Estimates, from a fitted model

compound | ML-estimated E_g [electronvolts]
RbAgHfSe3 | 1.4
Ba2Mg2B4O10 | 5.9
Pr2W4O11 | 1.0
Lu0.8Tb0.2VO4 | 3.6
K0.1Cs0.9PbI3 | 1.8
FeSb2H15C5Cl4 | 2.9
F-43m Al0.135Ga0.365In0.5P0.75As0.25 | 1.9
BaP1.96Si0.04F12 | 10.8
CuGa0.97In0.03Se2 | 1.6
N0.5F0.5 | 7.1
Cs2ZnSn2.8Ge0.2Se8 | 2.0
Cmc21 GaCrS3 | 1.8
BiFe0.99Ni0.01O3 | 2.3
Er3Fe5O12 | 1.9
Te0.1S0.9 | 2.3
Rb2ZrP6PtO19 | 3.4
Rb0.92Cs0.08IO4 | 3.6
Pnma SrS0.95Se0.05O4 | 7.5
P42/mnm Hg0.1Zn0.9F2 | 6.9
BaPdTeF | 1.2
EuCdPbS4 | 1.6
CdSn0.75Si0.25P2 | 1.5
Cs2I | 2.3
Li2Al2Si0.95Sn0.05S6 | 4.1
Zn0.95Mn0.05Te | 2.3
Al0.81Ga0.19As | 2.2
Ga2Si0.92Ge0.08PbSe6 | 2.2
F-43m NaBeAs0.2Sb0.8 | 1.2
Sn0.94B0.06O2 | 3.9
Ba0.9Eu0.1F2 | 5.6
Cs0.08KNa1.92Sb | 1.1
Sr2Ge0.97Sn0.03S4 | 3.0